Machine-learning estimates, not calculations

compound & method & remark & work of interfacial separation [J/m²] \\
\hline
hexagonal Y$_5$Ge$_3$ (10$\bar{1}$0) on cubic Fe (110) & estimated r2SCAN+rVV10 & - & 3.33 \\
rhombohedral PdCoO$_2$ (01$\bar{1}$2) on orthorhombic BaPd (111) & estimated r2SCAN+rVV10 & - & 1.87 \\
tetragonal MoSi$_2$ (110) on hexagonal BeO (10$\bar{1}$0) & estimated r2SCAN+rVV10 & this method failed a lab check: work of separation & 1.35 \\
F-43m ScAuSn(110) on I-42d AgInSe2(101) & estimated r2SCAN+rVV10 & - & 1.33 \\
orthorhombic ZrSi (001) on Fe2P-type Pd$_2$Si (11$\bar{2}$1) & estimated r2SCAN+rVV10 & - & 2.97 \\
tetragonal PrOCl (001) on B1 MgO (100) & estimated r2SCAN+rVV10 & - & 0.33 \\
hexagonal Hf (0001) on cubic TiCoSb (110) & estimated r2SCAN+rVV10 & this method failed a lab check: work of separation & 3.51 \\
hexagonal WSe$_2$ (0001) on PbFCl-type NdSF (001) & estimated r2SCAN+rVV10 & - & 0.3 \\